Machine-learning estimates, not calculations

[ML-estimated HSE06] C in Fd-3m, Mg on C's site next to interstitial F (remark: shallow levels aren't counted): triple acceptor level (2-/3-) above E_v = 4.91 eV